Predictions of a model fitted to DFT for materials that may not exist (not first-principles results):

With ML-r2SCAN shifted to the HSE06 gap+SOC, we obtain for ordered Cs₀.₅Na₀.₅SrCl₃ (R3) a photon energy at which the direct absorption coefficient reaches 1 μm⁻¹ of 6.38 eV.